Surrogate-model predictions

{"compound": "hexagonal Re(10-10) on orthorhombic Ga(100)", "method": "ML-r²SCAN+rVV10", "work of separation [J m⁻²]": 3.48}